# Values estimated by a neural network for known or invented materials

* Fm-3m LiCl(100) on R-3m KErTe2(11-20), fit 2: ML-r2SCAN+rVV10 with HSE06 band edges (remark: 4f levels left out) Ev(film) - Ev(substrate) -3.7 eV
* Cc Cu2SiSe3(010) on R-3m Sb2Te3(0001): ML-r2SCAN+rVV10 with HSE06 band edges Ev(film) - Ev(substrate) -0.3 eV